Values estimated by a neural network for known or invented materials (not calculations):

When a crystalline MoAlC₂/a-HfO₂ stack, interfacial oxygen 7 nm⁻² is calculated with ML-r2SCAN (remark: a learned potential made the glass), the work of adhesion Wad for rigid separation is 3.16 J/m^2.
We ran ML-r2SCAN with HSE06 band edges on a tin dopant on a gallium site in LaGaN₂ [Pmc2₁] (remark: further charges may be stable) and found that its (+/0) donor level above the valence band is 1.99 eV.
We ran ML-r2SCAN with HSE06 band edges on N-terminated diamond(111) with a LuSi overlayer (remark: this method failed a lab check) and found that its n-SBH is 1.54 eV.
We ran ML-r2SCAN+rVV10 with HSE06 band edges on the tetragonal NbP(001)/rhombohedral NaErS₂(101̄4) contact (remark: this method failed a lab check; 4f levels left out) and found that its n-SBH is 0.54 eV.
We ran ML-HSE06 on Cs₂Tl₈Al₁₀HfSi₉O₄₀ [P4̄] and found that its estimated band-gap energy is 4.57 eV.
When Pa-3 RuSe2(100) on Fddd Sc2Te3(001) is calculated with ML-r2SCAN+rVV10 (remark: this method failed a lab check), the ideal work of separation is 0.92 J/m^2.
We ran ML-r2SCAN on Sm₃Fe₂B₂N₃ [I4/mmm] and found that its intrinsic resistivity at 300 K is 47 μΩ cm.
We ran ML-r2SCAN on CaCo₂Si₂ [I4/mmm] and found that its modulus of rigidity (G) is 91 GPa.
We ran ML-r2SCAN, quasi-harmonic to first order on LaPt₂Ge [Cmcm] and found that its r2SCAN-calculated average linear thermal expansivity at room temperature is 11.6 10⁻⁶/K.
When a nickel dopant on an indium site in ordered In₀.₈₇₅Al₀.₁₂₅P [F4̄3m] is calculated with ML-HSE06 (remark: further charges may be stable), the (0/-) acceptor level above the valence band is 0.40 eV.
When ZnSe0.6875Te0.3125/GaAs0.75P0.25 on GaAs(001) is calculated with ML-HSE06 + SOC (remark: this method failed a lab check), the CBO (GaAs₀.₇₅P₀.₂₅ relative to ZnSe₀.₆₈₇₅Te₀.₃₁₂₅) is -0.08 eV.
We ran ML-PBEsol on ordered Mg₀.₇₅Zn₀.₂₅Se [P4̄3m] and found that its estimated band-gap energy is 2.18 eV.
When a neutral Zn vacancy in PbZn2Au2O7 [Cmcm] (Zn-rich) is calculated with ML-r2SCAN, the ΔEf is 5.54 eV.
We ran ML-r2SCAN+rVV10 with HSE06 band edges on hexagonal MoSe₂(0001) grown on tetragonal InGaSb₂(100) [zincblende (110)] and found that its VBO (MoSe₂ relative to InGaSb₂) is -0.79 eV.
We ran ML-r2SCAN+rVV10 with HSE06 band edges on Pm-3m Ti3AlC(110) on P3121 GaAsO4(0001) (remark: this method failed a lab check) and found that its n-SBH is 0.45 eV.
We ran ML-r2SCAN+rVV10 with HSE06 band edges on the NbSe₂–1L-WSe₂ interface (remark: this method failed a lab check) and found that its n-SBH is 1.85 eV.